Estimated by a model fitted to DFT

wurtzite AlN, Li on Al's site next to Sr on Al's site
functional: ML-predicted HSE06
remark: shallow levels aren't counted
transition level above valence band (-1/-2): 1.89 eV

crystalline InGaZnO4, with Ga and Zn ordered in rows, beryllium in place of one gallium atom next to substitutional sodium on the gallium sublattice
functional: ML-predicted HSE06
remark: shallow levels aren't counted
ε(0/-1) referenced to the valence band edge: 0.86 eV

corundum (Al2O3), B in place of one Al atom next to a V_Al vacancy
functional: ML-estimated HSE06
remark: shallow levels aren't counted
energy of the +3/+2 transition above the valence band top: 0.17 eV

Si2N2O (space group Cmc21), nearest-neighbor pair of a Fe_i interstitial and a N_O substitution
functional: surrogate HSE06
remark: shallow levels aren't counted
ε(0/-1) above the valence band maximum: 4.61 eV

In0.5Ga0.5As, with In and Ga in alternate (001) planes (the real alloy is mostly random), single Sr atom replacing In next to substitutional Na on the Ga site
functional: surrogate HSE06
remark: shallow levels aren't counted
transition level for 0/-1 relative to the VBM: 0.17 eV

silicon, As on the Si site paired with a Pd atom occupying a Si site
functional: surrogate HSE06
remark: shallow levels aren't counted
thermodynamic +1/0 level above the valence band: 0.55 eV

monoclinic HfO2 (space group P21/c), Ba on the Hf site beside B on the Hf site
functional: ML-predicted HSE06
remark: shallow levels aren't counted
transition level for -1/-3 relative to the VBM: 2.29 eV

wurtzite GaN, complex of Ti substituting for Ga and interstitial Cu
functional: estimated HSE06
remark: shallow levels aren't counted
energy of the +2/+1 transition above the valence band top: 2.2 eV

zinc-blende GaAs, Br_As-In_Ga complex
functional: estimated HSE06
remark: shallow levels aren't counted
ε(+2/0) above the valence band maximum: 0.97 eV

bixbyite Y2O3, first-neighbour pair formed by one Fe atom in an interstitial position and interstitial Cl
functional: ML-predicted HSE06
remark: shallow levels aren't counted
transition level above valence band (+3/+2): 1.44 eV

bulk hexagonal BN, K at an interstitial site adjacent to K at an interstitial site
functional: estimated HSE06
remark: shallow levels aren't counted
(+2/0) level measured from the valence band maximum: 3.64 eV

zircon, ZrSiO4, nearest-neighbor pair of the Si vacancy and Ga substituting for Si
functional: ML-HSE06
remark: shallow levels aren't counted
transition level above valence band (+1/0): 0.51 eV

bulk 2H-WSe2, Zn at a site normally held by W as a nearest neighbour of Ga on the W sublattice
functional: estimated HSE06
remark: shallow levels aren't counted
ε(0/-1) referenced to the valence band edge: 0.32 eV

zinc-blende InP (space group F-43m), P vacancy adjacent to interstitial C
functional: surrogate HSE06
remark: shallow levels aren't counted
transition level above valence band (+3/+2): 0.01 eV

rutile SnO2, Ag on Sn's site next to Si on O's site
functional: ML-HSE06
remark: shallow levels aren't counted
+3/+2 level, VBM-referenced: 1.68 eV

HfZrO4 (space group Pc), Mg occupying one Zr site as a nearest neighbour of Li on the Hf sublattice, an ordered alloy
functional: surrogate HSE06
remark: shallow levels aren't counted
ε(-1/-2) referenced to the valence band edge: 1.61 eV